ML-r²SCAN gives the (4-3-11) facet of rhombohedral Sc2ZrO5 [R-3] an ionization potential of 6.17 eV. ML-r²SCAN predicts that the (001) facet of tetragonal SrCuNb2O6F [I-4m2] has an ionization potential of 5.20 eV. ML-r²SCAN predicts that the (110) surface of La2Ti3O9 [I23] has an ionization potential of 6.49 eV. ML-r²SCAN predicts that the (101) surface of ZnAs2O4 [P21/c] has an ionization potential of 6.32 eV. ML-r2SCAN+rVV10 gives the (10-12) facet of trigonal Ra8ZrHf7O24 [P-3m1] an ionization potential of 4.72 eV. ML-r2SCAN+rVV10 gives the (011) facet of triclinic BeSb2F12 [P1] an ionization potential of 10.27 eV. ML-r²SCAN gives the (100) surface of Ba2Y2O5 [Pbam] an ionization potential of 4.05 eV. ML-r2SCAN+U+rVV10 predicts that the (001) facet of triclinic Li4Co5O10 [P-1] has an ionization potential of 3.84 eV. ML-r²SCAN predicts that the (10-10) surface of La3CuCSe7 [P63] has an ionization potential of 5.25 eV. ML-r2SCAN+rVV10 gives the (110) surface of Al2SiTe [I-42d] an ionization potential of 5.13 eV. ML-r²SCAN gives the (0001) surface of Rb2Pb2O3 [R-3m] an ionization potential of 2.87 eV. ML-r2SCAN+U gives the (10-1) surface of TeO2 [P21] an ionization potential of 6.38 eV.